These calculated values have been blurred a little, so none is exact

formula & symmetry & system & method & remark & result \\
\hline
4H-SiC & - & single O atom replacing C immediately neighbouring C substituting for Si & approximate HSE06 & - & binding energy of the neutral pair 2.04 eV \\
β-Ga2O3 & C2/m & Mg_Ga-V_Ga complex & approximate HSE06 & Mg_Ga–v_Ga(-3) may not be converged; Mg_Ga–v_Ga can rearrange into a lower defect; the host may rearrange around v_Ga(-2); v_Ga can rearrange into a lower defect & pair binding energy for a Fermi level at mid-gap -0.32 eV \\
ZrO2 & P42/nmc & Zn in interstitial configuration, q = +2, tetragonal & approximate r2SCAN & r2SCAN's barrier changed by +0.35 eV from the smaller supercell to the larger, so it may not be converged in the cell's size; With this defect the whole of the smaller supercell can distort from the tetragonal structure, and fall in r2SCAN by 0.3 eV; The lowest form's or the saddle's largest moves, in the smaller cell and then in HSE06, add up to over 0.8 Å, so HSE06's value is less sure & hopping barrier for long-range diffusion (in all three dimensions) 2.44 eV \\
monoclinic HfO2 & - & N on O's site next to interstitial Cu & approximate HSE06 & N_O–Cu_i(+5) may not be converged & ε(+5/+4) referenced to the valence band edge 1.07 eV \\
α-quartz SiO2 & - & N-on-O substitution with substitutional C on the Si site as its nearest neighbour & approximate HSE06 & - & reaction energy gain for C_Si(0) + N_O(0) → C_Si–N_O(0) 1 eV \\
Si-I & - & Zn_Si substitutional defect adjacent to Ga on the Si sublattice & approximate HSE06 & - & binding energy (positive if they attract) (Ga_Si(-1) + Zn_Si(0) → Ga_Si–Zn_Si(-1)) 1.41 eV \\
zinc-blende SiGe & F-43m & B_Ge-V_Ge complex, an ordered alloy & approximate HSE06 & B_Ge–v_Ge(+1) can rearrange into a lower defect; B_Ge–v_Ge(0) can rearrange into a lower defect; at or just beyond a band edge in HSE06 & E_C − ε(+1/0) 1.4 eV \\
HfZrO4 & Pc & nearest-neighbour pair of interstitial O and the Si-on-Hf substitution, an ordered alloy & approximate HSE06 & the host may rearrange around O_i(+2) & binding energy (attraction positive) for Si_Hf(0) + O_i(+2) → Si_Hf–O_i(+2) 1.12 eV \\
beta-Si3N4 & P63/m & nearest-neighbour configuration of Si at a site normally held by N and an interstitial O atom & approximate HSE06 & Si_N–O_i can rearrange into a lower defect; the host may rearrange around O_i(-2) & complex binding energy with E_F at mid-gap 2.88 eV \\